These calculated values have been blurred a little, so none is exact.

What does approximate HSE06 give for the (0/1+) charge transition level above the VBM of strontium incorporated on the hafnium sublattice complexed with strontium incorporated on the hafnium sublattice in monoclinic hafnium(IV) oxide (remark: the host may rearrange around Sr_Hf–Sr_Hf(+1); a lower state of Sr_Hf–Sr_Hf(+1) may be missing; the host may rearrange around Sr_Hf–Sr_Hf(0))? 0.04 eV.
The approximate HSE06 + spin-orbit coupling prediction for the Ev(first layer) - Ev(second layer) of Al0.8125In0.1875Sb/AlSb grown on GaSb(001) is 0.15 eV.
The approximate r²SCAN+rVV10 with HSE06 band edges number for the Ev(film) - Ev(substrate) of SrGa4O7 (100) [C2/c] deposited on PtF4 (010) [Fdd2] is about -1.62 eV.
Next is Zr_i diffusion in 4H-carborundum (q = +4), where approximate r2SCAN puts the upper limit on E_mig for 3D diffusion at 3.12 eV.
At the approximate HSE06 level, the (2−/0) charge transition level above the VBM for germanium incorporated on the zirconium sublattice in m-zirconium(IV) oxide is about 3.8 eV.
Approximate r2SCAN grain boundary segregation energy per defect for the Mo Σ5(310) GB with interstitial C (site 1) and substitutional C (compressed site): about -1.97 eV.
At the approximate HSE06 level, the complex binding energy (positive means attraction) for neutral defects for titanium incorporated on the zirconium sublattice complexed with fluorine incorporated on the oxygen sublattice in monoclinic zirconium(IV) oxide is 2.16 eV.
In approximate HSE06 + spin-orbit coupling, the E_seg relative to the bulk associated with the B-on-Si defect in atomic layer 5 (site 4, next to 4 Si atoms) of the Si/amorphous Ti0.50Si0.50 junction, sample 1 is -0.69 eV.
The predicted interface segregation energy with respect to a bulk-like site in In0.5Ga0.5P for S substituting for As or P at the In0.5Ga0.5P/GaAs(001) interface (1.56 x 10^14 cm^-2), using approximate r2SCAN, is about 0.02 eV.
[approximate HSE06] The energy of segregation from the silicon interior to the interface for Mg_Ge or Mg_Si at the interface between Si and the Si0.75Ge0.25(001) substrate (1.66 x 10^14 cm^-2) (remark: the alloy is an ordered stand-in) is -0.28 eV.
Approximate HSE06 + spin-orbit coupling puts the Ev(first layer) - Ev(second layer) for Al0.8125In0.1875N/Ga0.4375Al0.5625N grown on GaN(0001) (remark: this method failed a lab check: barrier for holes) at 0.2 eV.
Approximate HSE06 | substitutional Bi on the As site at the In0.25Ga0.75As/GaAs(001) interface (1.56 x 10^14 cm^-2) | band offset shift (In0.25Ga0.75As − GaAs) | about 0.00 eV
The complex binding energy (positive means attraction) for (Be_Al–V_Al)^{2-} formed from Be_Al^{1-} + V_Al^{1-} that approximate HSE06 assigns to the aluminum vacancy complexed with beryllium incorporated on the aluminum sublattice in aluminium nitride (remark: Be_Al–v_Al can rearrange into a lower defect; v_Al can rearrange into a lower defect) is -0.41 eV.
The approximate r2SCAN result for the grain boundary segregation energy for the lowest-energy site of the Cu host with Zr solute at T = 500 K is -1.09 eV.
